GdLaO₃ (gadolinium lanthanum oxide) [No. 62], (101) slab, from the bulk band edges by ML-HSE06 hybrid DFT => valence band maximum below the vacuum level 5.28 eV
TaVCrRu [P4mm] by ML-r2SCAN meta-GGA => bulk modulus 240 GPa
glassy Te₀.₄₅Ge₀.₂₈Sb₀.₁₉As₀.₀₈ by ML-r2SCAN+D3 (remark: a learned potential made the glass) => formation energy per atom 0.05 eV per atom
Mn₃TiGdLiTe₆ [No. 215], P_Te by ML-DD-RSH-CAM (remark: further charges may be stable) => ε(+1/0) − E_v 0.30 eV
Zr [No. 194], single bismuth impurity atom by ML-r2SCAN meta-GGA => solution energy E_sol (elemental solute reference) -0.94 eV
Ra₃SrPa₂O₈ (radium strontium protactinium oxide) [No. 64] by ML-r2SCAN meta-GGA => formation enthalpy -3.28 eV per atom
Al₃CuTeS₄ [No. 5] by ML-r2SCAN meta-GGA => effective mass of electrons 0.44 mₑ
SnCo₂Al₉LaLi₆Te₂ [No. 166] by ML-DFT (PBEsol) => estimated VBM–CBM gap 0.00 eV